crystal  functional  remark  density [g cm⁻³]
amorphous 31.2ZrO2·15.6La2O3·30.1TiO2·23.1HfO2  ML-r²SCAN+rVV10  a learned potential made the glass  6.15
amorphous 61.2TiO2·21.2B2O3·13.7WO3·3.8Ta2O5  ML-r²SCAN+rVV10  a learned potential made the glass  4.01
amorphous Ge5Te58Se3S34  ML-r²SCAN+rVV10  a learned potential made the glass  4.68
amorphous Si14S86  ML-r²SCAN+rVV10  a learned potential made the glass  2.05
amorphous Ni69Cu24Si7  ML-DFT (r2SCAN)  a learned potential made the glass  8.72
amorphous 67.1HfO2·26.6Ta2O5·6.3TiO2  ML-r²SCAN+rVV10  a learned potential made the glass  8.47
amorphous Ga21Ge25Se54  ML-r²SCAN+rVV10  a learned potential made the glass  4.78
amorphous Zr57Ni29N14  ML-DFT (r2SCAN)  a learned potential made the glass  7.05
amorphous In63Ta37 oxide  ML-r²SCAN+rVV10  a learned potential made the glass  7.46
amorphous 33.3Al2O3·36MgO·30.7CaO  ML-r²SCAN+rVV10  a learned potential made the glass  2.95
amorphous Ga85Co9Y6 oxide  ML-r²SCAN+rVV10  a learned potential made the glass  5.25
amorphous 55.6ZrO2·37.4SiO2·7Nb2O5  ML-r²SCAN+rVV10  a learned potential made the glass  4.20